Estimated by a model fitted to DFT

Task: estimate the ML-r²SCAN+rVV10 result for an AlB2(10-11)/SrMg(110) stack.
Answer: W_sep 1.8 J m-2

Task: estimate the ML-r²SCAN+rVV10 result for Pnnm Zr2Se(100) on Cmcm TiSi2(021).
Answer: W_sep 2.3 J m-2

Q: What does ML-r²SCAN+rVV10 give for a TaB2(10-12)/HgCdTe2(112) [zincblende (110)] stack (remark: this method failed a lab check: work of separation)?
A: The W_sep is 2 J m-2.

Task: estimate the ML-r²SCAN+rVV10 result for a Cu3Au(111)/Mo(110) stack.
Answer: W_sep 3.8 J m-2

Task: estimate the ML-r²SCAN+rVV10 result for NiAl(110) on ScPO4(100) (zircon structure) (remark: this method failed a lab check: a work of adhesion's change between two substrates).
Answer: W_sep 0.5 J m-2

Task: estimate the ML-r²SCAN+rVV10 result for a Pd3Sn(111)/YMg(111) stack.
Answer: W_sep 3.3 J m-2

Task: estimate the ML-r²SCAN+rVV10 result for P42/mnm CoGa3(001) on Pa-3 MgSe2(100) (remark: this method failed a lab check: work of separation).
Answer: W_sep 2 J m-2

Q: What does ML-r²SCAN+rVV10 give for a WC(10-10)/CuAu3(100) stack?
A: The W_sep is 3.4 J m-2.

Q: What does ML-r²SCAN+rVV10 give for F-43m InP(100) on P3121 BaZnO2(01-12)?
A: The W_sep is 1.2 J m-2.

Q: What does ML-r²SCAN+rVV10 give for Re(0001) deposited on Zr-terminated SrZrO3(010) (orthorhombic perovskite structure) (remark: this method failed a lab check: a work of adhesion's change between two substrates)?
A: The W_sep is 1.6 J m-2.

Task: estimate the ML-r²SCAN+rVV10 result for a VB(001)/Xe(111) stack (remark: this method failed a lab check: work of separation).
Answer: W_sep 0.3 J m-2

Task: estimate the ML-r²SCAN+rVV10 result for a Tc(10-10)/CoPt(100) stack.
Answer: W_sep 4.9 J m-2